Values estimated by a neural network (not simulated directly).

crystal	space group	method	resistivity times mean free path [×10⁻¹⁶ Ω m²]
Y5Ge2N2	Cmce	ML-r²SCAN+rVV10	33.4
monoclinic YFeAl<sub>11</sub>	C2/m, no. 12	ML-r2SCAN	17.7
hexagonal Al<sub>2</sub>Ni<sub>12</sub>As<sub>7</sub>	P-6, no. 174	ML-r2SCAN	22.4
Sr3Y6Ga4Ag2	P4/mbm	ML-r2SCAN	44.5
orthorhombic Ni<sub>3</sub>Co<sub>3</sub>B<sub>8</sub>	Pmm2, no. 25	ML-r2SCAN	17.9
orthorhombic Ta<sub>2</sub>Rh<sub>3</sub>Pt<sub>3</sub>	Pmmm, no. 47	ML-r2SCAN	16.5
tetragonal RhPt<sub>2</sub>Zn	P4/mmm, no. 123	ML-r2SCAN	7.3
tetragonal Ag<sub>3</sub>Ni<sub>4</sub>Al	P4/mmm, no. 123	ML-r2SCAN	10.9
orthorhombic Ge<sub>3</sub>Ga<sub>11</sub>	Immm, no. 71	ML-r2SCAN	12.7
tetragonal La<sub>5</sub>As<sub>4</sub>S	I4/m, no. 87	ML-r²SCAN+rVV10	35.3
Sc4BiN2	Cmcm	ML-r2SCAN	23.7
ScTa7Ge2C6	Amm2	ML-r2SCAN	19.8
CsYTa2Hg8Ru3	P-3m1	ML-r2SCAN	23.8
La2Ir4MoGe3	P-4m2	ML-r2SCAN	29.5
monoclinic As<sub>3</sub>Sc<sub>7</sub>	Cm, no. 8	ML-r2SCAN	43.4
tetragonal MgHfTaIr<sub>2</sub>	I-4m2, no. 119	ML-r2SCAN	17.2
triclinic La<sub>16</sub>VIr<sub>4</sub>Ru<sub>3</sub>Rh<sub>2</sub>	P1, no. 1	ML-r2SCAN	43.1
hexagonal Na<sub>5</sub>Mg<sub>3</sub>F<sub>12</sub>	P-62m, no. 189	ML-r2SCAN	101
tetragonal Y<sub>5</sub>SbTe<sub>4</sub>	I4/m, no. 87	ML-r²SCAN+rVV10	14.9
tetragonal CaLaIr<sub>4</sub>Ga<sub>4</sub>	P4/mmm, no. 123	ML-r2SCAN	17.4
tetragonal Mn<sub>2</sub>Ni<sub>4</sub>Ga<sub>2</sub>C	I4/mmm, no. 139	ML-r2SCAN	19.1
orthorhombic Y<sub>6</sub>Ge<sub>9</sub>Pt<sub>5</sub>	Cmc2<sub>1</sub>, no. 36	ML-r2SCAN	31.1
orthorhombic Ta<sub>3</sub>PtAg	Cmcm, no. 63	ML-r2SCAN	14.1
Be3CuP3	C2/m	ML-r2SCAN	82
Bi5W5Ga2	R-3m	ML-r2SCAN	26.9
Co3RhSi2	Pmc21	ML-r2SCAN	26.7
LiTaNb2	Cmmm	ML-r2SCAN	8.1
orthorhombic Sc<sub>3</sub>NbN<sub>2</sub>	Cmcm, no. 63	ML-r2SCAN	20.2
tetragonal Hg<sub>2</sub>TaSn	P4/mmm, no. 123	ML-r2SCAN	15.1
ZrPd6Bi	P4/mmm	ML-r2SCAN	20.4
orthorhombic Mn<sub>4</sub>Ga<sub>5</sub>Sn<sub>6</sub>Au<sub>2</sub>	Cmmm, no. 65	ML-r2SCAN	19.6
ScPd2In3	Pmc21	ML-r2SCAN	21.9